Estimates for ideal, clean interfaces

Q: What does surrogate r2SCAN+rVV10 give for Pt(100) covered by CoPt(101)?
A: The work of separation is 4.03 J/m^2.

Task: estimate the surrogate r2SCAN+rVV10 result for NaTmS₂(101̄4) covered by SrAg₅(101̄0) (remark: this method failed a lab check: work of separation).
Answer: work of separation 1.14 J/m^2